Predictions of a model fitted to DFT (not first-principles results).

[ML-HSE06] orthorhombic CaLa2SnO6 (space group P212121, No. 19): high-frequency relative permittivity = 3.88
[ML-r²SCAN] monoclinic Ba4CaSn11O16 (space group Pm, No. 6): static εr = 14.2
[ML-r²SCAN] Sr2Ga3Ge (space group Pmm2): predicted bandgap energy = 0.00 eV
[ML-r²SCAN+rVV10] orthorhombic SrBiO2(O2) (space group Amm2, No. 38), (100) surface plane: ionization potential = 5.54 eV
[ML-r²SCAN] amorphous Sr64Te36 oxide (remark: a learned potential made the glass): predicted E_gap (incl. tail states) = 2.88 eV
[ML-HSE06 with spin–orbit coupling] Si0.375Ge0.625/Si0.9375Ge0.0625 heterojunction, coherently strained to (001)-oriented Si0.5Ge0.5 (remark: this method failed a lab check): ΔEc (second layer relative to the first layer) = -0.48 eV
[ML-r²SCAN] magnesium in ruthenium at 600 K: free energy of solute segregation to grain boundaries = -0.58 eV
[ML-r²SCAN] amorphous Ti0.5Fe0.41B0.09 (remark: a learned potential made the glass): mass density (ρ) = 5.74 g/cm^3